Neural-network predictions for real and hypothetical materials (not simulated directly)

Formula; Symmetry; Case; Functional; Remark; Result
GeS2 (001) covered by SnS2 (0001); -; -; ML-r2SCAN+rVV10 with HSE06 band edges; -; valence offset (film less substrate) -0.03 eV
RbC3; I4/mcm; -; ML-DFT (r2SCAN); -; estimated band gap 0.00 eV
As16Te64Se20 glass (at.%); -; -; ML-r2SCAN+rVV10; a learned potential made the glass; formation energy 0.10 eV/atom
ZrSe2 monolayer supported on TaSe2; -; -; ML-r2SCAN+rVV10; -; unrelaxed work of separation 0.26 J/m²
GePS homobilayer; -; -; ML-r2SCAN+rVV10; this method failed a lab check; work of separation 0.254 J/m²
I-42d SiO2(110) on P-43m Cu3NbS4(100); -; -; ML-r2SCAN+rVV10; this method failed a lab check; work of separation 0.99 J/m²
YAu5; Cmmm; -; ML-DFT (r2SCAN); -; plasma frequency 5.47 eV
C11H17ClO2; P-1; -; ML-r2SCAN+rVV10; -; hole mass 11.9 m_e
SBr; C2/m; -; ML-rev-vdW-DF2; -; energy of formation 0.01 eV per atom
RhIr7; Fm-3m; (100) surface; ML-RPBE; -; adsorption energy of O by RPBE 0.62 eV
MnNi2GaN; P-3m1; (01-12) surface; ML-RPBE; -; adsorption energy of CO by RPBE -1.37 eV
Ti5NbPt4; P4/mmm; -; ML-DFT (r2SCAN); -; estimated band gap 0.00 eV
Ag3Mg2Rh; P4/mmm; -; ML-DFT (r2SCAN); -; shear modulus 37.5 GPa
In4ZrSe2S6; R3m; -; ML-r2SCAN+rVV10, without spin-orbit coupling, over all directions; -; mean electron mass 0.36 electron masses
Zn2Cu3Sn5; Ibam; (130) surface; ML-DFT (r2SCAN); -; work function 4.32 eV
BaNi4Au8; I4/mmm; (114) surface; ML-DFT (r2SCAN); -; work function 4.20 eV